Output of a DFT surrogate for possibly hypothetical materials

According to ML-HSE06+SOC, Al$_{0.1875}$Ga$_{0.8125}$As$_{0.0625}$P$_{0.9375}$/Al$_{0.4375}$Ga$_{0.5625}$As$_{0.5}$P$_{0.5}$ (substrate: GaAs(001)) (remark: this method failed a lab check) has a hole barrier from the first layer into the second of 0.0 eV. At the ML-HSE06+SOC level, In0.8125Al0.1875As0.5P0.5/In0.625Ga0.375As0.9375P0.0625 on GaSb(001) (remark: this method failed a lab check) shows a hole barrier from the first layer into the second of -0.3 eV. At the ML-HSE06+SOC level, InGaAs (37.5% In)/AlGaAs (93.75% Al) (substrate: InP(110)) (remark: this method failed a lab check) shows a hole barrier from the first layer into the second of 0.4 eV. According to ML-HSE06+SOC, InP/HgMgSe (25% Hg) (substrate: InP(001)) (remark: this method failed a lab check) has a hole barrier from the first layer into the second of 0.7 eV. At the ML-HSE06+SOC level, SiGe (84.375% Ge)/Al$_{0.3125}$Ga$_{0.6875}$As$_{0.1875}$P$_{0.8125}$ (substrate: Si$_{0.03}$Ge$_{0.97}$(001)) (remark: this method failed a lab check) shows a hole barrier from the first layer into the second of 0.8 eV. According to ML-HSE06+SOC, ZnTe/In$_{0.9375}$Al$_{0.0625}$As$_{0.6875}$Sb$_{0.3125}$ (substrate: ZnTe(001)) (remark: this method failed a lab check) has a hole barrier from the first layer into the second of -0.4 eV. At the ML-HSE06+SOC level, Cd0.0625Hg0.9375S/Al0.0625Ga0.9375P0.6875Sb0.3125 on GaAs(001) (remark: this method failed a lab check) shows a hole barrier from the first layer into the second of -0.6 eV. According to ML-HSE06+SOC, In$_{0.125}$Ga$_{0.875}$As$_{0.8125}$P$_{0.1875}$/AlAsP (62.5% P) (substrate: InAs(001)) (remark: this method failed a lab check) has a hole barrier from the first layer into the second of 0.6 eV. At the ML-HSE06+SOC level, AlAsSb (62.5% Sb)/InPSb (56.25% Sb) (substrate: In$_{0.625}$Al$_{0.375}$As(001)) (remark: this method failed a lab check) shows a hole barrier from the first layer into the second of -0.5 eV. According to ML-HSE06+SOC, Hg0.6875Zn0.3125Se0.0625Te0.9375/Hg0.5Mg0.5S0.25Te0.75 on GaSb(001) (remark: this method failed a lab check) has a hole barrier from the first layer into the second of 0.5 eV. According to ML-HSE06+SOC, Al$_{0.8125}$Ga$_{0.1875}$As$_{0.5625}$P$_{0.4375}$/MgSSe (75% Se) (substrate: GaAs(001)) (remark: this method failed a lab check) has a hole barrier from the first layer into the second of 1.5 eV. At the ML-HSE06+SOC level, In$_{0.125}$Al$_{0.3125}$Ga$_{0.5625}$P/AlAsP (87.5% P) (substrate: GaAs(001)) (remark: this method failed a lab check) shows a hole barrier from the first layer into the second of 0.3 eV. According to ML-HSE06+SOC, Zn0.375Cd0.625S0.4375Te0.5625/GaSb on ZnTe(001) (remark: this method failed a lab check) has a hole barrier from the first layer into the second of -1.0 eV. According to ML-HSE06+SOC, HgZnS (37.5% Hg)/In$_{0.25}$Al$_{0.5625}$Ga$_{0.1875}$As (substrate: GaAs(001)) (remark: this method failed a lab check) has a hole barrier from the first layer into the second of -0.9 eV. At the ML-HSE06+SOC level, Cd0.125Mg0.875Se0.875Te0.125/GaAs0.625P0.375 on CdS0.125Se0.875(001) (remark: this method failed a lab check) shows a hole barrier from the first layer into the second of -1.4 eV. According to ML-HSE06+SOC, In$_{0.5625}$Al$_{0.4375}$As$_{0.0625}$P$_{0.9375}$/AlAsSb (75% Sb) (substrate: GaAs(110)) (remark: this method failed a lab check) has a hole barrier from the first layer into the second of -1.2 eV.